Learned estimates of DFT results (not simulated directly)

With ML-PBEsol + SOC, we obtain for intermetallic NiPt$_{9}$In$_{2}$ (P4/mmm, tetragonal) an intrinsic resistivity at 300 K of 39 uOhm cm. Calculations on SmZn3 (Pnma) with ML-r2SCAN yield an intrinsic resistivity at 300 K of 59 uOhm cm. With ML-r2SCAN, we obtain for PaCo3B2 (P6/mmm) an intrinsic resistivity at 300 K of 22 uOhm cm. With ML-r2SCAN, we obtain for Ca$_{2}$Ti$_{4}$Ga$_{7}$Ge$_{5}$Rh$_{4}$ (Cm, monoclinic) an intrinsic resistivity at 300 K of 90 uOhm cm. Calculations on Mn3In3Ga8Fe12Ir6 (Amm2) with ML-r2SCAN yield an intrinsic resistivity at 300 K of 59 uOhm cm. With ML-r2SCAN, we obtain for Zr$_{6}$RuTe$_{2}$ (zirconium ruthenium telluride) (P$\bar{6}$2m, hexagonal) an intrinsic resistivity at 300 K of 66 uOhm cm. With ML-PBEsol, we obtain for UZn2In (P-4m2) an intrinsic resistivity at 300 K of 52 uOhm cm. With ML-r2SCAN, we obtain for intermetallic LaPd$_{2}$Zn$_{5}$ (Immm, orthorhombic) an intrinsic resistivity at 300 K of 23 uOhm cm.